{"compound": "1L-SnO/HfTe₂", "method": "ML-r2SCAN+rVV10", "unrelaxed work of separation [J/m²]": 0.20}
{"compound": "1L-ZrS₂/ZrSiSe", "method": "ML-r2SCAN+rVV10", "unrelaxed work of separation [J/m²]": 0.26}
{"compound": "1L-Sb₂Te₃/Rh (110)", "method": "ML-r2SCAN+rVV10", "unrelaxed work of separation [J/m²]": 3.36}
{"compound": "1L-WSSe (Se side down)/Hf (101̄0)", "method": "ML-r2SCAN+rVV10", "unrelaxed work of separation [J/m²]": 1.50}
{"compound": "monolayer GeSe on Fe(110)", "method": "ML-r2SCAN+rVV10", "unrelaxed work of separation [J/m²]": 3.29}
{"compound": "monolayer Bi2Se3 on Ti2CCl2", "method": "ML-r2SCAN+rVV10", "unrelaxed work of separation [J/m²]": 0.24}
{"compound": "1L-HfS₂/Rh (110)", "method": "ML-r2SCAN+rVV10", "unrelaxed work of separation [J/m²]": 2.09}
{"compound": "1L-MoTe₂/NiAl (110)", "method": "ML-r2SCAN+rVV10", "unrelaxed work of separation [J/m²]": 0.78}
{"compound": "1L-PtSe₂/Tl (0001)", "method": "ML-r2SCAN+rVV10", "unrelaxed work of separation [J/m²]": 0.59}
{"compound": "1L-GaS/VN (100)", "method": "ML-r2SCAN+rVV10", "unrelaxed work of separation [J/m²]": 0.49}
{"compound": "1L-PtSe₂/TiN (100)", "method": "ML-r2SCAN+rVV10", "unrelaxed work of separation [J/m²]": 1.02}
{"compound": "monolayer MoS2 on As(0001)", "method": "ML-r2SCAN+rVV10", "unrelaxed work of separation [J/m²]": 0.28}
{"compound": "1L-GaS/Mg (0001)", "method": "ML-r2SCAN+rVV10", "unrelaxed work of separation [J/m²]": 0.21}
{"compound": "1L-phosphorene/Co (0001)", "method": "ML-r2SCAN+rVV10", "unrelaxed work of separation [J/m²]": 3.27}
{"compound": "1L-PbI₂/Pd (100)", "method": "ML-r2SCAN+rVV10", "unrelaxed work of separation [J/m²]": 1.61}
{"compound": "1L-PtS₂/ZrSiTe", "method": "ML-r2SCAN+rVV10", "unrelaxed work of separation [J/m²]": 0.27}
{"compound": "1L-arsenene/Pt (110)", "method": "ML-r2SCAN+rVV10", "unrelaxed work of separation [J/m²]": 2.74}
{"compound": "1L-BiOCl/Hf (0001)", "method": "ML-r2SCAN+rVV10", "unrelaxed work of separation [J/m²]": 3.92}
{"compound": "1L-SnSe/NiSi₂ (111)", "method": "ML-r2SCAN+rVV10", "unrelaxed work of separation [J/m²]": 0.98}
{"compound": "1L-WSe₂/MoSi₂ (110)", "method": "ML-r2SCAN+rVV10", "unrelaxed work of separation [J/m²]": 0.63}
{"compound": "1L-SnO/ZrSiSe", "method": "ML-r2SCAN+rVV10", "unrelaxed work of separation [J/m²]": 0.34}
{"compound": "1L-SnSe/Au (100)", "method": "ML-r2SCAN+rVV10", "unrelaxed work of separation [J/m²]": 1.02}
{"compound": "monolayer SnS on IrO2(110)", "method": "ML-r2SCAN+rVV10", "unrelaxed work of separation [J/m²]": 2.58}